As3 Sb1 Te6 (space group P6̄m2) was studied in ML-DFT-r2SCAN, where its bulk modulus equals 23.2 GPa.
Within ML-DFT-r2SCAN, Ga1 Pt6 Si1 (space group I4̄2m) is found to have a bulk modulus of 239 GPa.
Al3 Cs3 F18 Li2 Ti1 (space group R3m) was studied in ML-DFT-r2SCAN, where its bulk modulus equals 31.3 GPa.
Within ML-DFT-r2SCAN, Au2 S2 Sc7 (space group Imm2) is found to have a bulk modulus of 90 GPa.